A fitted model's guesses.

Zr in Ta at 600 K by ML-r²SCAN → segregation free energy at grain boundaries (ΔF_seg) -0.53 eV
W in Al at 800 K by ML-r²SCAN → segregation free energy at grain boundaries (ΔF_seg) -0.35 eV
C-doped Al at 650 K by ML-r²SCAN → segregation free energy at grain boundaries (ΔF_seg) -0.47 eV
Si impurity in HCP Co at T = 750 K by ML-r²SCAN → segregation free energy at grain boundaries (ΔF_seg) -0.25 eV
Zr-doped Al at 850 K by ML-r²SCAN → segregation free energy at grain boundaries (ΔF_seg) -0.42 eV
K in Rh at 400 K by ML-r²SCAN → segregation free energy at grain boundaries (ΔF_seg) -1.76 eV
Zr-doped Ag at 600 K by ML-r²SCAN → segregation free energy at grain boundaries (ΔF_seg) -0.14 eV
Rh in Al at 450 K by ML-r²SCAN → segregation free energy at grain boundaries (ΔF_seg) -0.52 eV
In in Al at 800 K by ML-r²SCAN → segregation free energy at grain boundaries (ΔF_seg) -0.50 eV
Hg-doped Ni at 600 K by ML-r²SCAN → segregation free energy at grain boundaries (ΔF_seg) -0.80 eV
Te-doped Al at 400 K by ML-r²SCAN → segregation free energy at grain boundaries (ΔF_seg) -1.10 eV
Tl in Co at 750 K by ML-r²SCAN → segregation free energy at grain boundaries (ΔF_seg) -0.91 eV
Rh-doped Ti at 550 K by ML-r²SCAN → segregation free energy at grain boundaries (ΔF_seg) -0.51 eV
Ta-doped Pd at 600 K by ML-r²SCAN → segregation free energy at grain boundaries (ΔF_seg) -0.05 eV
Au-doped Cu at 700 K by ML-r²SCAN → segregation free energy at grain boundaries (ΔF_seg) -0.32 eV
Bi-doped Ag at 550 K by ML-r²SCAN → segregation free energy at grain boundaries (ΔF_seg) -0.33 eV
Li-doped Co at 700 K by ML-r²SCAN → segregation free energy at grain boundaries (ΔF_seg) -0.23 eV
Ti-doped Cu at 400 K by ML-r²SCAN → segregation free energy at grain boundaries (ΔF_seg) -0.48 eV
Hf-doped Rh at 550 K by ML-r²SCAN → segregation free energy at grain boundaries (ΔF_seg) -0.36 eV
S impurity in HCP Co at T = 600 K by ML-r²SCAN → segregation free energy at grain boundaries (ΔF_seg) -0.95 eV
O-doped Al at 550 K by ML-r²SCAN → segregation free energy at grain boundaries (ΔF_seg) -0.33 eV
Y-doped Ni at 650 K by ML-r²SCAN → segregation free energy at grain boundaries (ΔF_seg) -1.69 eV
I in Ag at 400 K by ML-r²SCAN → segregation free energy at grain boundaries (ΔF_seg) -0.70 eV
Hg in Ta at 400 K by ML-r²SCAN → segregation free energy at grain boundaries (ΔF_seg) -0.53 eV